ML-r²SCAN+rVV10 gives CdHSF (P63mc) a mean electron effective mass of 0.32 electron masses. ML-r²SCAN+rVV10 predicts that K2MgCdP2 (P21/m) has a mean electron effective mass of 0.199 electron masses. ML-r2SCAN predicts that Ca11Co2Cu6H30 (Cc) has a mean electron effective mass of 1.48 electron masses. ML-r2SCAN gives Ba2AlH7 (C2/c) a mean electron effective mass of 1.03 electron masses. ML-r2SCAN predicts that Ru(SeO3)Cl (Pnma) has a mean electron effective mass of 4.5 electron masses. ML-r²SCAN, without spin-orbit coupling, over all directions gives HoCuS2 (P21/c) a mean electron effective mass of 0.45 electron masses. ML-r²SCAN+U predicts that CaCo2Mn2O8 (Imm2) has a mean electron effective mass of 2.20 electron masses. ML-r²SCAN+U gives Sr2FeCrO5 (P-6m2) a mean electron effective mass of 5.9 electron masses. ML-r²SCAN, without spin-orbit coupling, over all directions predicts that Mg3Nb6O11 (P-3m1) has a mean electron effective mass of 1.44 electron masses. ML-r2SCAN gives Y4Al12In2O27 (P31) a mean electron effective mass of 0.49 electron masses. ML-r²SCAN+rVV10 predicts that FrAuH2 (R-3m) has a mean electron effective mass of 0.47 electron masses. ML-r2SCAN gives Ca2Al2Si2O9 (C2) a mean electron effective mass of 0.48 electron masses. ML-r2SCAN predicts that La3WO6(BO3) (P63) has a mean electron effective mass of 3.8 electron masses. ML-r²SCAN+rVV10 predicts that C9H12LiNO3 (P-1) has a mean electron effective mass of 7.0 electron masses. ML-r2SCAN gives Bi2ZnO4 (I41/amd) a mean electron effective mass of 0.70 electron masses. ML-HSE06 with spin-orbit coupling where it matters, over all directions predicts that Ba2CaP2 (P21/c) has a mean electron effective mass of 1.07 electron masses.